Predictions of a model fitted to DFT (not simulated directly)

* rhombohedral IrCaO3 (space group #161): ML-r2SCAN (remark: without LO-TO splitting) highest-frequency Γ mode without LO–TO splitting 657 cm^-1